These calculated values have been blurred a little, so none is exact

crystal  symmetry  case  functional  remark  result
α-quartz SiO2  -  Ge on Si's site next to interstitial F  approximate HSE06  Ge_Si–F_i(+1) can rearrange into a lower defect; Ge_Si–F_i can rearrange into a lower defect  position of the +1/0 level above the VBM 1.33 eV
m-HfO2  -  Ca on Hf's site next to Ca on Hf's site  approximate HSE06  the host may rearrange around Ca_Hf–Ca_Hf(0); the host may rearrange around Ca_Hf–Ca_Hf(-1)  thermodynamic charge transition level (0/-1) from the valence band 0.81 eV
4H-SiC  P63mc  nearest-neighbor pair of a scandium atom occupying a silicon site and substitutional boron on the silicon sublattice  approximate HSE06  at or just beyond a band edge in HSE06  +1/0 charge-state transition energy above the VBM 0.13 eV
β-Ga2O3  -  nearest-neighbor pair of a zinc atom occupying a gallium site and carbon at an oxygen site  approximate HSE06  the host may rearrange around C_O–Zn_Ga(+5); C_O–Zn_Ga(+5) may not be converged  thermodynamic charge transition level (+5/+3) from the valence band 2.39 eV
monoclinic ZrO2  -  complex of Cl replacing an O atom and a V_O vacancy  approximate HSE06  Cl_O–v_O(+5) may not be converged  transition level above valence band (+5/+3) 0.65 eV
Hf0.5Zr0.5O2 in hafnia's polar orthorhombic form, with Hf and Zr in alternate (001) planes  -  interstitial H and La at a site normally held by Zr side by side  approximate HSE06  -  transition level above valence band (0/-2) 4.05 eV
β-Si3N4  -  Ti on Si's site next to a vacancy of N  approximate HSE06  -  (-2/-3) level measured from the valence band maximum 5.65 eV
hexagonal La2O3  P-3m1  1NN complex of F substituting for O with interstitial O  approximate HSE06  F_O–O_i(-1) has rearranged away from the named sites; the host may rearrange around F_O–O_i(-3)  -1/-3 charge-state transition energy above the VBM 4.78 eV